Estimated by a model fitted to DFT

{"compound": "ZrO2-terminated BaZrO3(001) (cubic perovskite type)/Tl(0001) interface", "method": "ML-predicted r2SCAN+rVV10", "remark": "this method failed a lab check: a work of adhesion's change between two substrates", "interface separation energy [J/m^2]": 0.59}
{"compound": "Cd(0001)/CaCN2(01-12) interface", "method": "ML-predicted r2SCAN+rVV10", "remark": "this method failed a lab check: work of separation", "work of separation per unit area [J/m^2]": 0.45}
{"compound": "PdSe2(001)/orthorhombic BaTiO3(100) interface", "method": "ML-predicted r2SCAN+rVV10", "work of separation per unit area [J/m^2]": 0.68}
{"compound": "Pd2Si(10−11) (Fe2P type)/Ca(001) interface", "method": "ML-predicted r2SCAN+rVV10", "remark": "this method has passed no lab check, and failed one on pairs that react", "interface separation energy [J/m^2]": 2.61}
{"compound": "Na(100)/FeNi3(100) interface", "method": "ML-predicted r2SCAN+rVV10", "work of separation per unit area [J/m^2]": 1.48}
{"compound": "Y4C5(100)/Ru5Si3(110) interface", "method": "ML-predicted r2SCAN+rVV10", "work of separation per unit area [J/m^2]": 2.55}
{"compound": "NaBiO3(0001)/CdTe(111)A interface", "method": "ML-predicted r2SCAN+rVV10", "work of separation per unit area [J/m^2]": 0.5}
{"compound": "K2S3(100)/K2Se3(100) interface", "method": "ML-predicted r2SCAN+rVV10", "work of separation per unit area [J/m^2]": 0.75}